Values estimated by a neural network

* Be5Au on β-Ga2O3(-201): ML-r2SCAN with HSE06 band edges (remark: this method failed a lab check) electron Schottky barrier -0.48 eV
* ScNi2 on top of c-BN(001): ML-r2SCAN with HSE06 band edges (remark: this method failed a lab check) electron Schottky barrier 3.60 eV
* Pd2B on Ga2AsP(110): ML-r2SCAN with HSE06 band edges (remark: this method failed a lab check) electron Schottky barrier 1.12 eV
* LaH2 on β-Ga2O3(100): ML-r2SCAN with HSE06 band edges (remark: this method failed a lab check) electron Schottky barrier 0.02 eV
* VPt on top of Si(110), with segregated Al: ML-r2SCAN with HSE06 band edges (remark: this method failed a lab check) electron Schottky barrier 0.65 eV
* YH2 on top of H-terminated diamond(001): ML-r2SCAN with HSE06 band edges (remark: this method failed a lab check) electron Schottky barrier 4.07 eV
* AuAl2 on top of AlN(10-10): ML-r2SCAN with HSE06 band edges (remark: this method failed a lab check) electron Schottky barrier 2.61 eV
* HfGe2 on top of Si(111): ML-r2SCAN with HSE06 band edges (remark: this method failed a lab check) electron Schottky barrier 0.43 eV
* RhSn2 on top of CdZnTe2(001): ML-r2SCAN with HSE06 band edges (remark: this method failed a lab check) electron Schottky barrier 0.70 eV
* Zr2Pd on top of Si(001): ML-r2SCAN with HSE06 band edges (remark: this method failed a lab check) electron Schottky barrier 0.27 eV
* PtZn on Si(111), with segregated As: ML-r2SCAN with HSE06 band edges (remark: this method failed a lab check) electron Schottky barrier 0.49 eV
* ScCo2 on top of Ge(111): ML-r2SCAN with HSE06 band edges (remark: this method failed a lab check) electron Schottky barrier 0.38 eV